ZnPdIrZr in No. 119 by ML-r²SCAN -> ε_2^inter(1.25 eV) 25.3
RhPdCo in No. 44 by ML-r²SCAN -> ε_2^inter(1.25 eV) 46.6